Learned estimates of DFT results for real and hypothetical materials (not simulated directly)

We ran ML-r2SCAN on Hf4Zr4Ru4Pt3Rh (space group P4/mmm) and found that its formation energy from the elements is -0.89 eV/atom.